Machine-learning estimates, not calculations

| formula | theory | remark | result |
|---|---|---|---|
| CuPN$_2$(101) with a W$_2$B(101) overlayer | surrogate r2SCAN+rVV10 | this method failed a lab check: work of separation | interface separation energy 4.02 J/m^2 |
| Im-3m Li(100) on Pnma NiSi(001) | surrogate r2SCAN+rVV10 | - | interface separation energy 2.37 J/m^2 |
| LiZnP(110) with a Co$_2$FeAl(110) overlayer | surrogate r2SCAN+rVV10 | this method failed a lab check: work of separation | interface separation energy 2.41 J/m^2 |
| CoAl(110) on LaGaO3(100) (orthorhombic perovskite structure) | surrogate r2SCAN+rVV10 | this method failed a lab check: a work of adhesion's change between two substrates | work of interfacial separation per unit area 1.67 J/m^2 |
| Al(001) coating on LiAlO$_2$(100) (γ-LiAlO2 structure) | surrogate r2SCAN+rVV10 | this method failed a lab check: a work of adhesion's change between two substrates | work of interfacial separation per unit area 0.37 J/m^2 |
| ilmenite-type CaSnO$_3$(0001) with a Mg$_3$Sb$_2$(0001) overlayer | surrogate r2SCAN+rVV10 | - | interface separation energy 1.12 J/m^2 |
| Ni$_3$B(010) with a Ta(110) overlayer | surrogate r2SCAN+rVV10 | - | interface separation energy 5.43 J/m^2 |
| bcc Ta (110)/cubic Tl2PtCl6 (110) stack | surrogate r2SCAN+rVV10 | this method failed a lab check: work of separation | interface separation energy 2.23 J/m^2 |
| ZrOS(100) with a Ba$_3$TiS$_5$(001) overlayer | surrogate r2SCAN+rVV10 | - | interface separation energy 1.56 J/m^2 |
| P-6m2 NbN(10-12) on I4/mmm Hf3Te2(001) | surrogate r2SCAN+rVV10 | - | interface separation energy 1.65 J/m^2 |
| SrCuAs(10$\bar{1}$2) with a cubic GeTe(111) overlayer | surrogate r2SCAN+rVV10 | - | interface separation energy 0.87 J/m^2 |
| NdPt$_2$(100) with a ThGe(100) overlayer | surrogate r2SCAN+rVV10 | - | interface separation energy 2.62 J/m^2 |
| TiGe$_2$(001) with a Ta$_5$B$_6$(010) overlayer | surrogate r2SCAN+rVV10 | - | interface separation energy 3.6 J/m^2 |
| monoclinic MoO$_2$(100) with a Ta(110) overlayer | surrogate r2SCAN+rVV10 | - | interface separation energy 3.51 J/m^2 |
| Fm-3m PtIn2(111) on Pm-3m Ba3SnO(111) | surrogate r2SCAN+rVV10 | - | interface separation energy 1.58 J/m^2 |
| RbSmO$_2$(10$\bar{1}$4) with a NiGe(101) overlayer | surrogate r2SCAN+rVV10 | this method failed a lab check: work of separation | interface separation energy 1.29 J/m^2 |
| Si$_3$Ge(110) [diamond structure (100)] with a ScF$_3$(110) overlayer | surrogate r2SCAN+rVV10 | - | interface separation energy 0.82 J/m^2 |
| CoAl(110) with an Os(10$\bar{1}$1) overlayer | surrogate r2SCAN+rVV10 | - | interface separation energy 5.13 J/m^2 |
| CuNbO$_3$(110) with a LaBi(100) overlayer | surrogate r2SCAN+rVV10 | this method failed a lab check: work of separation | interface separation energy 1.23 J/m^2 |
| KCuO$_2$(010) with a ZrTe$_5$(010) overlayer | surrogate r2SCAN+rVV10 | this method failed a lab check: work of separation | interface separation energy 0.19 J/m^2 |
| MoN(10$\bar{1}$0) with a FePd(001) overlayer | surrogate r2SCAN+rVV10 | - | interface separation energy 4.62 J/m^2 |
| PtSn$_2$(111) with a HfB$_2$(10$\bar{1}$1) overlayer | surrogate r2SCAN+rVV10 | - | interface separation energy 1.84 J/m^2 |
| Gd$_3$GaO$_6$(110) with a Pt(100) overlayer | surrogate r2SCAN+rVV10 | this method failed a lab check: work of separation | interface separation energy 1.66 J/m^2 |
| R-3m Bi3Se4(0001) on P63/mmc NiSb(0001) | surrogate r2SCAN+rVV10 | - | interface separation energy 1.86 J/m^2 |